Estimates, from a fitted model

Table. ML-estimated volume per atom [Å³ per atom].
Li2Mg0.9Cr0.1SiO4 (space group P21/c) 10.5
Fe2As4Pb3O16 13.8
CsPbI0.57Br2.43 40
Cs2CoH20S2O18 11.0
Sn3Rh 22
Hg2Zn2OBr6 28
Ba5S3 39
Ga2Tl4Sr4O13 14.3
C2TaAgO4 (space group Fddd) 14.3
K4P2WS10 (space group P42/nmc) 26
Ta3Ba2HO9 13.1
Pb0.73Sn0.27S 26
GeGa2WH2O9 11.0
P6H8OF5 13.4
VSbH6C2NO5 10.3
Fe2NaSb3O11 11.5
HNO3 (space group P212121) 10.8
ZnFeH4Se2O13 11.6
Cu2Rb3Br7 32
CaSrH2Bi5ClO10 16.1
Mn0.55Fe0.45Ge0.6 13.5
In1.72As0.2392I0.0208S3 23
O9Pt11 12.6
YbNaGe2Se6 26